BiSe2 (space group C2/m) was studied in ML-HSE06 + SOC, where its effective hole mass equals 0.38 m_0.
A (30$\bar{1}$)-oriented surface of LaRh$_{3}$Se$_{6}$ (space group P2$_{1}$/m) was studied in ML-r2SCAN meta-GGA, where its surface energy γ equals 0.67 J m⁻².
PtGaO$_{4}$ (space group Cmmm) was studied in ML-r2SCAN meta-GGA, where its G equals 92 GPa.
Within ML-r2SCAN meta-GGA, amorphous In$_{0.69}$Ga$_{0.21}$Zn$_{0.1}$O$_{1.45}$ (remark: a learned potential made the glass) is found to have a DC dielectric constant of 15.1.